All values below are estimates from a machine-learned model of what the named method would give, not calculations or measurements. Some random noise has been added.

This section concerns the Co (0001)-on-Y2SiO5 (-111) interface carrying 10.6 atoms of H per square nanometre (remark: this method failed a lab check: a work of adhesion's change between two substrates), whose relaxed work of separation (cost per unit area of detaching the film, with the impurity on the more favourable face) in ML-r2SCAN+rVV10 is 0.72 J m⁻².
Note on an interface holding 5.3 atoms of S per square nanometre between RuAl (110) and YAlO3 (100) (remark: this method failed a lab check: a work of adhesion's change between two substrates): separation energy per unit area (after relaxation, impurity kept on the side that minimizes the energy) with ML-r2SCAN+rVV10 is about 0.4 J m⁻².
The ML-r2SCAN+rVV10 value of the relaxed film-substrate work of separation for Au (111) deposited over 1.8e14 C atoms per square centimetre on B-terminated TiB2 (0001) (remark: this method has passed no lab check, and failed one on pairs that react) is about 2.8 J m⁻².
For MgTiO3 (10-14) coated with Nb (110), with 4.0 atoms/nm² of C at the boundary (remark: this method failed a lab check: a work of adhesion's change between two substrates), the work of separation (relaxed separated slabs minus the joined interface, per unit area, with the impurity on its preferred side) at the ML-r2SCAN+rVV10 level of theory is about 1.9 J m⁻².
Next is the interface between Pb (001) and Mo2C (101) containing B at 0.90 monolayer coverage (remark: this method has passed no lab check, and failed one on pairs that react), where ML-r2SCAN+rVV10 puts the relaxed separation work (lower of the values for leaving the impurity on the film or on the substrate) at 1.9 J m⁻².
The ML-r²SCAN separation energy per unit area (after relaxation, impurity kept on the side that minimizes the energy) for a film of Ti (0001) on ZnF2 (100) with a sheet density of 8.2e14 Cl atoms per cm² at the interface (remark: not checked against measurements) is 0.5 J m⁻².
In the ML-r2SCAN+rVV10 description of a film of Sn (100) on HfSi (210) with 4.7 N atoms per square nanometre at the interface (remark: this method has passed no lab check, and failed one on pairs that react), the relaxed film-substrate work of separation is 1.13 J m⁻².
ML-r2SCAN+rVV10 puts the relaxed work of separation for a layer of Au (111) on a substrate of HfN (110) with 7.6 atoms/nm² of Cl sandwiched between them (remark: this method has passed no lab check, and failed one on pairs that react) at about 0.4 J m⁻².
The short answer is that the ML-r²SCAN relaxed work of separation for an overlayer of Ag (111) on W-terminated WC (0001) with B at an areal density of 3.9 nm^-2 at the buried interface (remark: not checked against measurements) is 2.8 J m⁻².
The ML-r2SCAN+rVV10 functional places the relaxed work of separation (impurity left on the energetically preferred surface) for NiAl (110) on WB (110) with a sheet density of 2.7e14 N atoms per cm² between them (remark: this method has passed no lab check, and failed one on pairs that react) at 2.70 J m⁻².
ML-r2SCAN+rVV10 predicts the relaxed film-substrate work of separation for the Ir (111)/Ti-terminated Ti5Si3 (10-11) stack with N impurities at 5.7e14 cm⁻² between the layers (remark: this method has passed no lab check, and failed one on pairs that react) to be 3.5 J m⁻².
In the case of TiSi-terminated Ti5Si3 (0001) coated with Al (111), with an amount of Cr equivalent to 1/4 ML at the boundary (remark: not checked against measurements), the relaxed interfacial work of separation from ML-r²SCAN is about 2.7 J m⁻².
ML-r²SCAN | an overlayer of Cr (110) on rutile-type GeO2 (110) with Cl at an areal density of 2.8 nm^-2 at the buried interface (remark: not checked against measurements) | relaxed interfacial work of separation | about 0.10 J m⁻²
Result for the Pd (001)/baddeleyite-type HfO2 (111) junction incorporating 1.1e15 atoms/cm² of F (remark: not checked against measurements), ML-r²SCAN level, relaxed work of separation: 0.9 J m⁻².
For the interface between In (101) and LiNbO3 (11-20) containing 7.9e14 P atoms per square centimetre (remark: this method failed a lab check: a work of adhesion's change between two substrates), the ML-r2SCAN+rVV10 interfacial work of separation is 0.5 J m⁻².
The ML-r²SCAN data give the relaxed separation work (lower of the values for leaving the impurity on the film or on the substrate) for an overlayer of RuAl (110) on Re-terminated ReB2 (0001) with Cl at an areal density of 2.9 nm^-2 at the buried interface (remark: not checked against measurements) as about 1.6 J m⁻².
